Calculated results with some random noise added

With approximate HSE06, we obtain for interstitial H in charge state -1 in HfO2 (space group Pca21) (polar orthorhombic) a kinetic barrier to long-range diffusion (along [1 0 0]) of 1.05 eV.

Calculations on Mo atom at an interstitial site, q = 0 in SiC (space group P63mc) (4H) with approximate r2SCAN (remark: The lowest form's or the saddle's largest moves, in the smaller cell and then in HSE06, add up to over 0.8 Å, so HSE06's value is less sure; If the spin changes on the way, to 2 unpaired electrons, the barrier in r2SCAN could be as low as 3.34 eV) yield an activation energy for migration (within the (0 0 1) plane) of 3.89 eV.

Calculations on Sn_Co with a neighbouring V_Co in Co (space group P63/mmc) (hcp) with approximate r2SCAN yield a diffusion barrier (in all three dimensions) of 1.3 eV.

Calculations on As in interstitial configuration in charge state -1 in GaN (space group P63mc) (wurtzite) with approximate r2SCAN (remark: In r2SCAN a form with the displaced host atom further from the guest, or the host further rearranged, lies up to 0.3 eV below the lowest compact form) yield a migration barrier (within the (0 0 1) plane) of 1.46 eV.

Calculations on Mo(i) with charge +6 in TiO2 (space group P42/mnm) (rutile) with approximate HSE06 (remark: r2SCAN's barrier changed by +0.97 eV from the smaller supercell to the larger, so it may not be converged in the cell's size) yield a diffusion barrier (along [1 -1 0]) of 0.94 eV.

With approximate HSE06, we obtain for the Br interstitial, q = -1 in BeO (wurtzite) an activation energy for migration (in all three dimensions) of 2.34 eV.

With approximate r2SCAN, we obtain for He on interstitial sites in fluorite-type CoSi2 a rate-limiting migration barrier (in all three dimensions) of 3.19 eV.

Calculations on interstitial B atoms in charge state +3 in ZrO2 (space group P21/c) (monoclinic) with approximate r2SCAN yield a migration barrier (along [0 0 1]) of 0.46 eV.